Machine-learning estimates, not calculations

At the ML-predicted r²SCAN+rVV10 level, Ca(111) on ZrN(110) (rock salt structure) (remark: this method has passed no lab check, and failed one on pairs that react) shows an ideal work of separation (W_sep) of 2.4 J/m^2.
According to ML-predicted r²SCAN+rVV10, CuPd(110) bonded to TaB(111) (remark: this method has passed no lab check, and failed one on pairs that react) has an ideal work of separation (W_sep) of 4.1 J/m^2.
According to ML-predicted r²SCAN+rVV10, a NaTmS2(0001)/YF3(101) junction has a separation work of 0.6 J/m^2.
At the ML-predicted r²SCAN+rVV10 level, a TaTe4(110)/Pt5Se4(001) junction shows a separation work of 0.5 J/m^2.
At the ML-predicted r²SCAN+rVV10 level, Fm-3m Pt(111) on Fddd Ag2SeO4(111) (remark: this method failed a lab check: work of separation) shows a separation work of 1.3 J/m^2.
At the ML-predicted r²SCAN+rVV10 level, an Ir(110)/hexagonal NbN(10-10) junction shows a separation work of 3.2 J/m^2.
At the ML-predicted r²SCAN+rVV10 level, P4/mmm FeNi(001) on F-43m SiGe(110) (remark: this method failed a lab check: work of separation) shows a separation work of 2.8 J/m^2.
At the ML-predicted r²SCAN+rVV10 level, a Ti3AlN(111)/Cr2AlC(0001) junction shows a separation work of 5.6 J/m^2.
At the ML-predicted r²SCAN+rVV10 level, an YMg(100)/rhombohedral Ga2O3(10-11) junction (remark: this method failed a lab check: work of separation) shows a separation work of 3.5 J/m^2.
At the ML-predicted r²SCAN+rVV10 level, a NdZn(100)/NaN3(01-12) junction (remark: this method failed a lab check: work of separation) shows a separation work of 1 J/m^2.
According to ML-predicted r²SCAN+rVV10, a PdGe(101)/CuSe2(101) junction has a separation work of 1.2 J/m^2.
At the ML-predicted r²SCAN+rVV10 level, a ScGe(001)/MnPt(110) junction shows a separation work of 3 J/m^2.